Y2MgAg5 (I4/mmm) | ML-DFT (r2SCAN) | imaginary part of the interband dielectric function at 3 eV 7.73
AcCu8C4 (I4/mmm) | ML-DFT (r2SCAN) | imaginary part of the interband dielectric function at 3 eV 9.2
La6Sb2Te4P3O (R-3m) | ML-r2SCAN+rVV10 | imaginary part of the interband dielectric function at 3 eV 10.4
BaCPdSi2 (I-4m2) | ML-DFT (r2SCAN) | imaginary part of the interband dielectric function at 3 eV 10.1
Cu2AgTbS4 (I-42m) | ML-DFT (r2SCAN) | imaginary part of the interband dielectric function at 3 eV 1.97
Sr2NiAu3 (F-43m) | ML-DFT (r2SCAN) | imaginary part of the interband dielectric function at 3 eV 7.31
Hf3Ir2 (P-3m1) | ML-DFT (r2SCAN) | imaginary part of the interband dielectric function at 3 eV 12.0
Sc2Ga15Mo2 (R-3m) | ML-DFT (r2SCAN) | imaginary part of the interband dielectric function at 3 eV 26.7
Pr2Zn6Ge3 (P63/mcm) | ML-DFT (r2SCAN) | imaginary part of the interband dielectric function at 3 eV 23.0
Cu6GaIn (P4/mmm) | ML-DFT (r2SCAN) | imaginary part of the interband dielectric function at 3 eV 10.1
MnNi4Ir4 (I4/mmm) | ML-DFT (r2SCAN) | imaginary part of the interband dielectric function at 3 eV 17.9
Hf2Ni2Cu3 (C2/m) | ML-DFT (r2SCAN) | imaginary part of the interband dielectric function at 3 eV 14.7